Output of a DFT surrogate for possibly hypothetical materials (not calculations)

Calculations on InBa<sub>2</sub>Se<sub>4</sub> (space group P-1) (carriers: both) with ML-HSE06 with spin-orbit coupling where it matters, averaged at 300 K, over all directions yield an average effective mass of holes with the HSE06 hybrid functional of 1.90 m0.
Calculations on As<sub>31</sub>Sb<sub>12</sub>Te<sub>57</sub> glass with ML-r2SCAN+D3 (remark: a learned potential made the glass) yield an estimated band gap (tail states excluded) of 0.97 eV.
With ML-r2SCAN, we obtain for IrNb on amorphous SiO2 (remark: a learned potential made the glass; this method failed a lab check) a gate electrode EWF of 4.05 eV.
With ML-r2SCAN+rVV10, we obtain for S8Cl10Br2 (space group P21) a hole effective mass m<sub>p</sub>* of 4.3 m0.